Surrogate-model predictions

At the ML-r2SCAN+rVV10 level, a hexagonal Ti(0001)/rhombohedral NdAlO3(0001) junction (remark: this method failed a lab check: work of separation) shows a work of separation of 2.5 J/m².
According to ML-r2SCAN+rVV10, a L12 NbRh3(100)/monoclinic CoGe(001) junction has a work of separation of 4.5 J/m².